Estimated by a model fitted to DFT

With surrogate HSE06, we obtain for an extra Cl atom between lattice sites with a single Se atom replacing Te as its nearest neighbour in zinc-blende ZnTe (remark: shallow levels aren't counted) a +1/-1 level relative to the VBM of 0.55 eV.
Calculations on one Cu atom in an interstitial position and Li occupying one Si site side by side in α-quartz SiO2 (space group P3221) with surrogate HSE06 yield a binding energy (attraction positive) for Li_Si(-1) + Cu_i(+1) → Li_Si–Cu_i(0) of 3.45 eV.
With surrogate HSE06, we obtain for a vacant B site and a single Na atom replacing B side by side in h-BN (remark: shallow levels aren't counted) a ε(-2/-3) referenced to the valence band edge of 4.64 eV.
With surrogate HSE06, we obtain for a complex of iron replacing a germanium atom and gallium substituting for oxygen in α-quartz GeO2 (space group P3121) (remark: shallow levels aren't counted) a +3/+2 level, VBM-referenced of 1.35 eV.
Calculations on Ta interstitial in charge state +1 in zinc-blende ZnS with ML-predicted r2SCAN yield a migration barrier of 1.01 eV.
Calculations on a sulfur atom occupying an oxygen site beside carbon replacing an oxygen atom in bixbyite In2O3 with surrogate HSE06 yield a fixed-charge binding energy (q = +2) of 0.86 eV.
Calculations on a vacancy of P next to interstitial C in zinc-blende InP (space group F-43m) with estimated HSE06 (remark: shallow levels aren't counted) yield a ε(+2/+1) referenced to the valence band edge of 0.23 eV.
With ML-HSE06, we obtain for a complex of Ga substituting for W and Mn at a W site in bulk 2H-WSe2 a binding energy (attraction positive) for Ga_W(-1) + Mn_W(+1) → Ga_W–Mn_W(0) of 0.48 eV.
With surrogate HSE06, we obtain for beryllium on the silicon site paired with a nitrogen vacancy in beta-Si3N4 (remark: shallow levels aren't counted) a thermodynamic charge transition level (-1/-2) from the valence band of 4.85 eV.
With ML-estimated HSE06, we obtain for the Fe_Al-S_N pair in wurtzite AlN (space group P63mc) a binding energy, neutral complex from neutral partners of 3.1 eV.
Calculations on substitutional Mn on the C sublattice diffusing with a C vacancy with charge 0 in C (space group Fd-3m) (diamond-cubic) with ML-predicted HSE06 yield a kinetic barrier to long-range diffusion of 7.73 eV.
With ML-HSE06, we obtain for Al on In's site next to O on Ga's site in InGaZnO4 (space group P2/m) (an ordered alloy) (remark: shallow levels aren't counted) a ε(0/-1) referenced to the valence band edge of 2.53 eV.
With ML-predicted r2SCAN, we obtain for C atom at an interstitial site with charge -2 in Si (diamond-cubic) an energy barrier for diffusion (excluding formation) of 0.62 eV.
Calculations on niobium replacing a tungsten atom beside an arsenic atom occupying a tungsten site in 2H-WS2 (space group P63/mmc) with surrogate HSE06 yield a binding energy for As_W(-1) + Nb_W(-1) → As_W–Nb_W(-2) of -0.53 eV.
Calculations on substitutional Mg on the Ga sublattice paired with Mo substituting for Ga in zinc-blende GaP with ML-HSE06 yield a binding energy, neutral complex from neutral partners of 1.58 eV.
With ML-predicted HSE06, we obtain for substitutional Nb on the Zr site immediately neighbouring Zn at a site normally held by Zr in monoclinic ZrO2 a reaction energy gain for Nb_Zr(+1) + Zn_Zr(+1) → Nb_Zr–Zn_Zr(+2) of 0.07 eV.
With ML-estimated r2SCAN, we obtain for diffusing P interstitials, q = -1 in GaSb (space group F-43m) (zinc-blende) a long-range migration barrier of 0.78 eV.
With estimated HSE, we obtain for substitutional Y on the Al site adjacent to vanadium in an interstitial position in sapphire (Al2O3) a pair binding energy (positive = bound) for Y_{Al}^{0} + vanadium_{i}^{3+} ⇌ (Y_{Al}–vanadium_{i})^{3+} of 0.28 eV.
With estimated HSE06, we obtain for Sc substituting for Ce next to a V_Ce vacancy in fluorite CeO2 (remark: shallow levels aren't counted) a 0/-1 charge-state transition energy above the VBM of 1.12 eV.
With estimated HSE06, we obtain for the B_Si-Cl_C complex in 3C-SiC (remark: shallow levels aren't counted) a thermodynamic charge transition level (+2/+1) from the valence band of 1.91 eV.
Calculations on the Ag_Ca-Si_Ca complex in CaF2 (space group Fm-3m) with ML-predicted HSE06 (remark: shallow levels aren't counted) yield a CBM-referenced depth of ε(-2/-3) of 0.69 eV.
With ML-predicted HSE06, we obtain for Si on O's site next to interstitial Li in monoclinic HfO2 (space group P21/c) (remark: shallow levels aren't counted) a position of the +5/+3 level above the VBM of 2.49 eV.
Calculations on substitutional Mg on the Hf sublattice beside In substituting for Zr in HfZrO4 (space group Pc) (an ordered alloy) with surrogate HSE06 yield a complex binding energy, In_Zr(0) + Mg_Hf(+1) → In_Zr–Mg_Hf(+1) of 0.9 eV.
With ML-predicted HSE06, we obtain for one Al atom in place of a host Mo atom in the first coordination shell of a vacancy left by a missing S atom in bulk 2H-MoS2 a fixed-charge binding energy for Al_Mo(-2) + v_S(0) → Al_Mo–v_S(-2) of 0.58 eV.
Calculations on a complex of F occupying one N site and Mg at a site normally held by Si at nearest-neighbour separation in orthorhombic Si2N2O with estimated HSE06 (remark: shallow levels aren't counted) yield a +2/+1 transition level relative to the CBM (downward) of 6.52 eV.
Calculations on the 1NN complex of the Ta-on-Ga substitution with one N atom in place of a host O atom in β-Ga2O3 with estimated HSE06 yield a binding energy (positive if they attract) (N_O(-1) + Ta_Ga(+2) → N_O–Ta_Ga(+1)) of 1.27 eV.
With estimated HSE06, we obtain for a V_Ga vacancy paired with interstitial Cu in hexagonal GaN (remark: shallow levels aren't counted) a 0/-1 ionization level above the VBM of 1.47 eV.
Calculations on the 1NN complex of C substituting for O with a single C atom replacing Be in wurtzite BeO with ML-HSE06 (remark: shallow levels aren't counted) yield a transition level for 0/-2 relative to the VBM of 6.78 eV.
With estimated HSE06, we obtain for C on O's site next to a vacancy of O in hafnon, HfSiO4 (remark: shallow levels aren't counted) a 0/-2 transition level relative to the CBM (downward) of 2.75 eV.
Calculations on Nb substituting La and migrating via a La vacancy with charge -1 in hexagonal La2O3 with surrogate r2SCAN yield an energy barrier for diffusion (excluding formation) of 2.06 eV.
With surrogate HSE06, we obtain for interstitial Ga diffusion in Y3Al5O12 (space group Ia-3d) (garnet, charge +3) a migration energy of 0.87 eV.
With surrogate HSE06, we obtain for a Ni_i interstitial beside an extra, interstitial H atom in cubic Y2O3 (remark: shallow levels aren't counted) a ε(+3/+2) referenced to the valence band edge of 1.6 eV.